Surrogate-model predictions

surrogate r2SCAN+rVV10 run on cubic La(111)/CsCl-type HoHg(111) finished: work of separation = 2.09 J/m²
surrogate r2SCAN+rVV10 run on cubic Co2MnGa(111)/orthorhombic Ni3B(001) finished: work of separation = 4.9 J/m²
surrogate r2SCAN+rVV10 run on rhombohedral LaCuO3(01-12)/fcc Pt(110) finished: work of separation = 3 J/m²
surrogate r2SCAN+rVV10 run on pyrite-type PdSb2(110)/cubic YB12(110) finished: work of separation = 2.16 J/m²
surrogate r2SCAN+rVV10 run on hexagonal Mo2GaC(10-10)/orthorhombic RuSb2(110) (remark: this method failed a lab check: work of separation) finished: work of separation = 1.3 J/m²
surrogate r2SCAN+rVV10 run on Fd-3m ZrW2(110) on P-3m1 Ta2C(0001) finished: work of separation = 4.95 J/m²
surrogate r2SCAN+rVV10 run on hexagonal Mg(10-11)/cubic BaF2(110) (remark: this method failed a lab check: work of separation) finished: work of separation = 0.39 J/m²
surrogate r2SCAN+rVV10 run on Cmcm Hf3AlN(001) on R32 Ni3S2(10-11) finished: work of separation = 2.85 J/m²
surrogate r2SCAN+rVV10 run on δ-NbN(100)/hexagonal GaS(0001) (remark: this method failed a lab check: work of separation) finished: work of separation = 0.8 J/m²
surrogate r2SCAN+rVV10 run on tetragonal Co2B(101)/cubic BAs(111)B (remark: this method failed a lab check: work of separation) finished: work of separation = 2.99 J/m²
surrogate r2SCAN+rVV10 run on Pm-3n Nb3Te(100) on Fm-3m Rh(100) finished: work of separation = 4.99 J/m²
surrogate r2SCAN+rVV10 run on hexagonal Co(10-10)/monoclinic Ni5Ge3(110) finished: work of separation = 3.41 J/m²
surrogate r2SCAN+rVV10 run on hexagonal WC(10-10)/δ-Ni2Si(001) finished: work of separation = 3.96 J/m²
surrogate r2SCAN+rVV10 run on tetragonal WB(001)/hexagonal Pd2Si(10-10) finished: work of separation = 3.48 J/m²
surrogate r2SCAN+rVV10 run on monoclinic Nb2Se3(10-1)/zinc-blende BeTe(110) (remark: this method failed a lab check: work of separation) finished: work of separation = 0.28 J/m²
surrogate r2SCAN+rVV10 run on tetragonal NbPd3(112)/rhombohedral MgB9N(0001) (remark: this method failed a lab check: work of separation) finished: work of separation = 3.89 J/m²
surrogate r2SCAN+rVV10 run on Fm-3m VH2(110) on P4/mbm V3B2(201) finished: work of separation = 4.31 J/m²
surrogate r2SCAN+rVV10 run on Cu(001) coating on HfN(110) (remark: this method has passed no lab check, and failed one on pairs that react) finished: work of separation = 3.02 J/m²
surrogate r2SCAN+rVV10 run on orthorhombic SrZrO3(001)/cubic Ge(110) finished: work of separation = 1.31 J/m²
surrogate r2SCAN+rVV10 run on TiSi2(111) [Fddd]/tetragonal NbP(001) finished: work of separation = 3.68 J/m²
surrogate r2SCAN+rVV10 run on Fm-3m TiN(100) on P4/mmm MnGa(001) finished: work of separation = 2.5 J/m²
surrogate r2SCAN+rVV10 run on P42/mnm SnO2(110) on Pmn21 AgCd2GaS4(010) finished: work of separation = 1.17 J/m²
surrogate r2SCAN+rVV10 run on rutile IrO2(101)/orthorhombic NbB(010) finished: work of separation = 5.34 J/m²
surrogate r2SCAN+rVV10 run on monoclinic Ta6S(001)/chalcopyrite-type CuPN2(110) (remark: this method failed a lab check: work of separation) finished: work of separation = 4.32 J/m²
surrogate r2SCAN+rVV10 run on cubic Ta3Al2C(100)/hexagonal Nb3Te4(10-10) finished: work of separation = 2.21 J/m²
surrogate r2SCAN+rVV10 run on cubic PtSn2(111)/trigonal Ni2In3(0001) finished: work of separation = 2.19 J/m²
surrogate r2SCAN+rVV10 run on hexagonal Sr(0001)/monoclinic CuAl(001) finished: work of separation = 2.15 J/m²
surrogate r2SCAN+rVV10 run on orthorhombic ZrPtGe(100)/hexagonal Mo2GaC(0001) finished: work of separation = 4.19 J/m²
surrogate r2SCAN+rVV10 run on rhombohedral Sb2TeSe2(0001)/monoclinic Gd3BiO3(20-1) finished: work of separation = 1.23 J/m²
surrogate r2SCAN+rVV10 run on tetragonal TiGa3(001)/cubic TmMg(100) finished: work of separation = 3.22 J/m²
surrogate r2SCAN+rVV10 run on hexagonal MgB2(0001)/rhombohedral RbTmS2(0001) (remark: this method failed a lab check: work of separation) finished: work of separation = 0.57 J/m²
surrogate r2SCAN+rVV10 run on cubic NiAl(110)/cubic NaCl(100) (remark: this method failed a lab check: work of separation) finished: work of separation = 0.29 J/m²